Q: What does ML-HSE06+SOC give for the GaSb/InAs₀.₁₂₅P₀.₇₅Sb₀.₁₂₅ heterojunction, coherently strained to (001)-oriented GaSb (remark: this method failed a lab check)?
A: The conduction band offset ΔEc (positive if lower in GaSb) is -0.55 eV.

Task: estimate the ML-r2SCAN+rVV10 result for AlBi₂Se₂BrCl₄ [P-1].
Answer: CBM effective mass 0.40 mₑ

Task: estimate the ML-r2SCAN meta-GGA result for Ti₂Ca₃O₇ [Fmm2] (remark: without LO-TO splitting).
Answer: top zone-centre optical mode 782 1/cm

Q: What does ML-r2SCAN meta-GGA give for Y2Ag3CeS6 [C2/m]?
A: The mh is 26.6 mₑ.

Q: What does ML-r2SCAN+rVV10 with HSE06 band edges give for a Nb_Mo center in ordered W₀.₅Mo₀.₅S₂ [Amm2] (growth conditions giving the lowest defect formation energy) (remark: further charges may be stable)?
A: The formation energy with the Fermi level at midgap is -0.43 eV.

Q: What does ML-r2SCAN+rVV10 give for SnHgCs₂S₄ [I-42m]?
A: The κL (avg., isotopically pure, 300 K, r2SCAN-BTE) is 0.87 W/mK.

Task: estimate the ML-r2SCAN with HSE06 band edges result for a Ba_Se center in La₂Ba₂Se₅ [Pnma] (growth conditions giving the lowest defect formation energy) (remark: further charges may be stable).
Answer: formation energy with the Fermi level at midgap 1.60 eV

Q: What does ML-r2SCAN+rVV10 with HSE06 band edges give for a Fm-3m TiN (100) contact to I222 Ag₂BaSnSe₄ (010) (remark: this method failed a lab check)?
A: The electron injection barrier is 0.21 eV.

Q: What does ML-r2SCAN meta-GGA give for Pt₂SnCu₁₂Al₁₂Ho₂ [Immm]?
A: The ρ(300 K) is 15.3 μΩ·cm.

Task: estimate the ML-r2SCAN with HSE06 band edges result for vanadium substituting for Zr in ZrO₂ [I4₁/amd] (growth conditions giving the lowest defect formation energy) (remark: further charges may be stable).
Answer: formation energy with the Fermi level at midgap 0.94 eV

Task: estimate the ML-r2SCAN meta-GGA result for amorphous As₀.₀₆Sb₀.₁₄P₀.₁₆Se₀.₆₄ (remark: a learned potential made the glass).
Answer: ε(0) 15.8

Task: estimate the ML-r2SCAN+U result for CrAlSr₂O₅ [Ima2] (remark: without LO-TO splitting).
Answer: top zone-centre optical mode 845 1/cm

Task: estimate the ML-r2SCAN+rVV10 result for AsPoCl [P3m1].
Answer: mh 0.42 mₑ

Q: What does ML-r2SCAN meta-GGA give for the Hf–Au exchange defect in AuHfSi [C2/m] (charge: 0)?
A: The E_f (close antisite pair) is 2.60 eV.

Task: estimate the ML-r2SCAN meta-GGA result for ZrBeO₃ [R-3c] (temperature: 300).
Answer: κL (avg., isotopically pure, 300 K, r2SCAN-BTE) 12.9 W/mK

Task: estimate the ML-r2SCAN meta-GGA result for MnPdZn2 [Fm-3m].
Answer: free-carrier plasma frequency 6.92 eV